In3AgSb2Te2 (P-4m2) | ML-r2SCAN+rVV10 | electron mass (in the ab plane) 0.04 m_e
Rb2GeBr5F (I4mm) | ML-r2SCAN+rVV10 | electron mass (in the ab plane) 0.4 m_e